Machine-learning estimates, not calculations

When Cd on Si's site next to interstitial N in α-quartz SiO2 (space group P3221) is calculated with surrogate HSE06 hybrid DFT, the pair binding energy for (Cd_Si-N_i)^{2-} from Cd_Si^{2-} + N_i^{0} (energy cost of separating the pair) is 0.34 eV.